Surrogate-model predictions (not first-principles results).

Fe3Co4Si (P4/mbm, #127) was studied in ML-r2SCAN, where its DOS at the Fermi level equals 0.25 per eV per atom.
Within ML-r²SCAN+rVV10, BiSn5Te6 (R-3m, #166) is found to have a DOS at the Fermi level of 0.40 per eV per atom.